Machine-learning estimates, not calculations

When TaNi₂ (110)/Mg (0001) is calculated with surrogate r2SCAN+rVV10, the W_sep is 2.7 J m-2.
When Fddd TiGe2(111) on Fm-3m Cu(100) is calculated with surrogate r2SCAN+rVV10, the W_sep is 2.69 J m-2.
When ScRh₃ (110)/RbSmSe₂ (101̄4) is calculated with surrogate r2SCAN+rVV10 (remark: this method failed a lab check: work of separation), the W_sep is 1.64 J m-2.
When Fd-3m NdMg2(111) on P-3m1 PtTe2(0001) is calculated with surrogate r2SCAN+rVV10, the W_sep is 1.84 J m-2.
We ran surrogate r2SCAN+rVV10 on PdGa (110)/NiGe (101) and found that its W_sep is 2.64 J m-2.
We ran surrogate r2SCAN+rVV10 on P-43m Cu3TaS4(100) on I-4 Cu2ZnSnS4(001) and found that its W_sep is 1.27 J m-2.
We ran surrogate r2SCAN+rVV10 on SrCO₃ (001)/CsAgO (101) and found that its W_sep is 0.59 J m-2.
When P-6m2 MoP(10-10) on Fddd RuGa2(010) is calculated with surrogate r2SCAN+rVV10 (remark: this method failed a lab check: work of separation), the W_sep is 2.62 J m-2.
When PtAs₂ (100)/InGaAs₂ (100) [zincblende (110)] is calculated with surrogate r2SCAN+rVV10, the W_sep is 1.27 J m-2.
When I4/mcm Fe2B(101) on Cmcm Pd3S(111) is calculated with surrogate r2SCAN+rVV10, the W_sep is 3.04 J m-2.
When PdCoO₂ (011̄2)/hexagonal MoS₂ (0001) is calculated with surrogate r2SCAN+rVV10 (remark: this method failed a lab check: work of separation), the W_sep is 0.7 J m-2.
When P-62m TaN(10-11) on I-42d AgAlSe2(101) is calculated with surrogate r2SCAN+rVV10 (remark: this method failed a lab check: work of separation), the W_sep is 1.47 J m-2.
We ran surrogate r2SCAN+rVV10 on Na (100)/LaSF (001) (remark: this method failed a lab check: work of separation) and found that its W_sep is 0.63 J m-2.
We ran surrogate r2SCAN+rVV10 on P212121 Ag2SiO3(011) on P42/mnm MgF2(100) and found that its W_sep is 0.75 J m-2.
When ZrSiO₄ (100)/TiS₂ (0001) is calculated with surrogate r2SCAN+rVV10, the W_sep is 0.31 J m-2.
We ran surrogate r2SCAN+rVV10 on a RuAl (110)/ε-TaN-type TaN (101̄1) stack (remark: this method has passed no lab check, and failed one on pairs that react) and found that its W_sep is 3.61 J m-2.